Neural-network predictions (not calculations).

| Crystal | Method | Remark | Work of adhesion [J/m²] |
|---|---|---|---|
| AuCl3 (2L) | ML-r²SCAN+rVV10 | this method failed a lab check | 0.211 |
| bilayer PdTeS | ML-r²SCAN+rVV10 | this method failed a lab check | 0.546 |
| SnTe (2L) | ML-r²SCAN+rVV10 | this method failed a lab check | 0.387 |
| bilayer CdBr2 | ML-r²SCAN+rVV10 | this method failed a lab check | 0.185 |
| bilayer Sb2PtS6 | ML-r²SCAN+rVV10 | this method failed a lab check | 0.296 |
| CoTe2 (2L) | ML-r²SCAN+rVV10 | this method failed a lab check | 0.786 |
| RuTi2 (2L) | ML-r²SCAN+rVV10 | this method failed a lab check | 0.410 |
| Sr(OH)2 (2L) | ML-r²SCAN+rVV10 | this method failed a lab check | 0.477 |
| bilayer Ta4Cu2PdSe12 | ML-r²SCAN+rVV10 | this method failed a lab check | 0.340 |
| MgSbSe3 (2L) | ML-r²SCAN+rVV10 | this method failed a lab check | 0.292 |
| bilayer InSb2S4Cl | ML-r²SCAN+rVV10 | this method failed a lab check | 0.412 |
| SiH2S6 (2L) | ML-r²SCAN+rVV10 | this method failed a lab check | 0.231 |
| SnSe (2L) | ML-r²SCAN+rVV10 | this method failed a lab check | 0.494 |
| YCBr (2L) | ML-r²SCAN+rVV10 | this method failed a lab check | 0.226 |
| PbF4 (2L) | ML-r²SCAN+rVV10 | this method failed a lab check | 0.437 |
| CdI2O6 (2L) | ML-r²SCAN+rVV10 | this method failed a lab check | 0.789 |
| PoO2Br2 (2L) | ML-r²SCAN+rVV10 | this method failed a lab check | 0.245 |
| bilayer GeTe2 | ML-r²SCAN+rVV10 | this method failed a lab check | 0.334 |
| Zn2Al2Se5 (2L) | ML-r²SCAN+rVV10 | this method failed a lab check | 0.304 |
| CdPb2O2I2 (2L) | ML-r²SCAN+rVV10 | this method failed a lab check | 0.265 |
| CaMgP2Ge6 (2L) | ML-r²SCAN+rVV10 | this method failed a lab check | 0.347 |
| PtI2 (2L) | ML-r²SCAN+rVV10 | this method failed a lab check | 0.313 |
| MgB2Se6 (2L) | ML-r²SCAN+rVV10 | this method failed a lab check | 0.264 |
| HgS (2L) | ML-r²SCAN+rVV10 | this method failed a lab check | 0.405 |
| bilayer TcTe2 | ML-r²SCAN+rVV10 | this method failed a lab check | 0.329 |
| bilayer CdPSe3 | ML-r²SCAN+rVV10 | this method failed a lab check | 0.249 |
| bilayer CuBiAs2Se6 (space group 148) | ML-r²SCAN+rVV10 | this method failed a lab check | 0.301 |
| Cu2S (2L) | ML-r²SCAN+rVV10 | this method failed a lab check | 0.403 |
| CoI2 (2L) | ML-r²SCAN+rVV10 | this method failed a lab check | 0.217 |
| VPS4 (2L) | ML-r²SCAN+rVV10 | this method failed a lab check | 0.246 |
| CrCuP2S6 (2L) | ML-r²SCAN+rVV10 | this method failed a lab check | 0.268 |
| AgBiP2Se6 (2L) | ML-r²SCAN+rVV10 | this method failed a lab check | 0.262 |